# Neural-network predictions

With ML-r²SCAN, we obtain for a (011̄8)-oriented surface of Rb₃TlI₄ (space group R3̄m, #166) an ionisation energy of 5.52 eV. With ML-r²SCAN, we obtain for a (112)-oriented surface of Be₃Sb₂ (beryllium antimonide) (space group I4₁/acd, #142) an ionisation energy of 4.66 eV. Calculations on a (101̄4)-oriented surface of CdAl₂O(BO₃)₂ (space group R32, #155) with ML-r²SCAN yield an ionisation energy of 7.12 eV. With ML-r²SCAN, we obtain for a (010)-oriented surface of Ag₂CdSnSe₃Te (space group Pc, #7) an ionisation energy of 5.61 eV. With ML-r²SCAN, we obtain for a (103)-oriented surface of BaCdBr₄ (space group I4₁/a, #88) an ionisation energy of 7.00 eV. With ML-r2SCAN+rVV10, we obtain for a (103̄)-oriented surface of Zn₂BeIn₄Te₉ (space group C2, #5) an ionisation energy of 5.41 eV. Calculations on the (001) surface of AgFr2SbS4 (space group I-42m) with ML-r²SCAN yield an ionisation energy of 4.27 eV. Calculations on a (101̄4)-oriented surface of Sr₄V₂O₉ (space group P3̄c1, #165) with ML-r²SCAN yield an ionisation energy of 4.48 eV. Calculations on the (01-12) surface of Sr2MgS3 (space group P-3m1) with ML-r2SCAN+rVV10 yield an ionisation energy of 4.78 eV. Calculations on a (101̄4)-oriented surface of TiSnWO₇ (space group R3̄m, #166) with ML-r2SCAN+rVV10 yield an ionisation energy of 7.88 eV. With ML-r2SCAN+rVV10, we obtain for a (001)-oriented surface of K₂Na₄Ca₃Te₄Se₂ (space group P4/nmm, #129) an ionisation energy of 2.93 eV. Calculations on the (100) surface of Li3AsSe4 (space group Pmn21) with ML-r²SCAN yield an ionisation energy of 5.80 eV. Calculations on a (011̄)-oriented surface of Ba₄Li₂SbTe₃Se (space group P1, #1) with ML-r2SCAN+rVV10 yield an ionisation energy of 3.66 eV. With ML-r2SCAN+U, we obtain for a (110)-oriented surface of Ca₄MnTiO₈ (space group Cmmm, #65) an ionisation energy of 4.40 eV. With ML-r2SCAN+rVV10, we obtain for a (011̄)-oriented surface of C₂₀H₂₆N₄ (space group P1̄, #2) an ionisation energy of 4.73 eV. Calculations on a (010)-oriented surface of Ga₂AlSb₃ (space group Imm2, #44) with ML-r2SCAN+rVV10 yield an ionisation energy of 4.81 eV. With ML-r2SCAN+rVV10, we obtain for the (11-1) surface of Rb2Ca6MgSe4S4 (space group P21/c) an ionisation energy of 4.57 eV. Calculations on the (010) surface of La7Nb3W4O30 (space group P-1) with ML-r²SCAN yield an ionisation energy of 6.98 eV. With ML-r²SCAN, we obtain for a (111)-oriented surface of Pb₂ScSbO₆ (lead scandium antimonate) (space group C2/c, #15) an ionisation energy of 5.64 eV. Calculations on a (011)-oriented surface of Na₃BSe₃ (space group P2₁/m, #11) with ML-r²SCAN yield an ionisation energy of 4.60 eV. Calculations on a (001)-oriented surface of Ca₂CdBeS₄ (space group I4̄2m, #121) with ML-r²SCAN yield an ionisation energy of 5.71 eV. With ML-GGA-PBEsol, we obtain for a (011̄8)-oriented surface of ordered Mg₀.₅Zn₀.₅Be₂N₂ (space group R3m, #160) an ionisation energy of 4.15 eV. Calculations on a (101)-oriented surface of B₂SbP (space group I4̄2d, #122) with ML-r²SCAN yield an ionisation energy of 4.87 eV. With ML-r2SCAN+rVV10, we obtain for a (010)-oriented surface of Mg₄NiO₅ (space group Ama2, #40) an ionisation energy of 4.53 eV.